Calculated results with some random noise added

wurtzite GaN, substitutional Cd on the Ga site with P on the N sublattice as its nearest neighbour
functional: approximate HSE06
remark: Cd_Ga–P_N can rearrange into a lower defect
binding energy of the neutral pair: 0.95 eV

anatase TiO2, F replacing an O atom next to Nb replacing a Ti atom
functional: approximate HSE06
neutral binding energy: -0.12 eV

polar orthorhombic HfO2, C on the O sublattice immediately neighbouring the F_O substitutional defect
functional: approximate HSE06
binding energy associated with C_O(+1) + F_O(+1) → C_O–F_O(+2): 0.08 eV

ZrSiO4 in I41/amd, H_i-H_i complex
functional: approximate HSE06
binding energy (attraction positive) for H_i(+1) + H_i(+1) → H_i–H_i(+2): -0.34 eV

corundum (Al2O3), Y_Al-Zr_Al complex
functional: approximate HSE06
energy gain upon Y_Al(0) + Zr_Al(+1) → Y_Al–Zr_Al(+1): 0.3 eV

bixbyite In2O3, O vacancy beside substitutional N on the O sublattice
functional: approximate HSE06
binding energy in the neutral charge state: 1.64 eV

4H-SiC, B occupying one Si site with a vacancy on the Si sublattice as its nearest neighbour
functional: approximate HSE06
remark: B_Si–v_Si(-4) may not be converged; B_Si–v_Si can rearrange into a lower defect; v_Si can rearrange into a lower defect
pair binding energy (B_Si(-1) + v_Si(-3) → B_Si–v_Si(-4)): -0.62 eV

Hf0.5Zr0.5O2 in hafnia's polar orthorhombic form, with Hf and Zr in alternate (001) planes, single Ta atom replacing Hf adjacent to the N-on-O substitution
functional: approximate HSE06
remark: the host may rearrange around N_O–Ta_Hf(+6); N_O–Ta_Hf(+6) may not be converged; the host may rearrange around N_O(+5); N_O(+5) may not be converged
binding energy (positive if they attract) (N_O(+5) + Ta_Hf(+1) → N_O–Ta_Hf(+6)): -1.07 eV

crystalline InGaZnO4, with Ga and Zn ordered in rows, nearest-neighbour pair of substitutional Zn on the Ga site and the Zn-on-Ga substitution
functional: approximate HSE06
binding energy (positive if they attract) (Zn_Ga(0) + Zn_Ga(+1) → Zn_Ga–Zn_Ga(+1)): 0.65 eV

BN, Sb in interstitial configuration in the +3 charge state, zinc-blende
functional: approximate HSE06
remark: r2SCAN's barrier changed by -0.38 eV from the smaller supercell to the larger, so it may not be converged in the cell's size
migration barrier (in all three dimensions): 6.39 eV

tetragonal SrTiO3, diffusing In interstitials, q = +3
functional: approximate r2SCAN
activation energy for migration (in all three dimensions): 0.34 eV

InGaAs2 in P-4m2, vacancy-mediated S diffusion, ordered zinc-blende, on As's site, paired with a vacancy of As, charge +2
functional: approximate HSE06
remark: The search reached its limit of time before it had tried every likely hop, so a lower path is likelier than usual; The guest and the vacancy have formal charges of one sign, so they may repel, and be kept together only by the definition
energy barrier for diffusion (excluding formation) (along [0 1 0]): 2.06 eV